Provenance: each value below was estimated by a machine-learned model emulating the named method, and none was calculated or measured. Some random noise has been added.

System: Ti-terminated Ti5Si3(0001) (Mn5Si3 structure) coated with Cr(110), with 0.64 ML of N at the boundary (remark: not checked against measurements); functional: ML-r²SCAN; relaxed adhesion energy (work per area to split the interface, minimized over which surface keeps the impurity): about 3.39 J m-2.
Method: ML-r²SCAN; property: segregation energy (best interface site versus semiconductor bulk, negative values favour pile-up); structure: an interstitial vanadium atom at the plane of contact between Ir (fcc) and Si(111) (remark: an idealized interface); value: -1.5 eV.
Result for a Be_Hf-v_Hf pair in ferroelectric orthorhombic HfO₂, ML-HSE level, binding energy (positive if they attract) (between neutral defects): about 0.2 eV.
Note on the Ta–Cu complex (Ta_i–Cu_i) in Si (silicon): Eb (neutral defects, energy released on pairing) with ML-HSE is 0.87 eV.
Modelling TaN(10-11) (ε-TaN structure) covered first with a sheet density of 1.0e15 F atoms per cm² and then with Y(0001) (remark: not checked against measurements) with ML-r²SCAN, one finds that the work of separation (relaxed separated slabs minus the joined interface, per unit area, with the impurity on its preferred side) is 1.8 J m-2.
The ML-r2SCAN+rVV10 number for the relaxed film-substrate work of separation of the Sb(0001)/ZnO(10-10) (wurtzite structure) boundary decorated with O impurities at 8.0e14 cm⁻² (remark: this method failed a lab check: a work of adhesion's change between two substrates) is 0.6 J m-2.
